Compound & Symmetry & Functional & Cohesive energy E$_c$ [eV/atom] \\
\hline
SiF4 & Cmmm & ML-r2SCAN+rVV10 & 5.1 \\
ScHf2Rh4Zn & R-3m & ML-r²SCAN & 6.0 \\
Ti4ZnSiN2 & P-6m2 & ML-r²SCAN & 5.5 \\
Cu2Co4Ge2C & Fmmm & ML-r²SCAN & 4.6 \\